Values estimated by a neural network for possibly hypothetical materials.

Calculations on MgIn4Be (C2/m) with ML-r²SCAN yield a heat of formation of 0.1 eV atom⁻¹.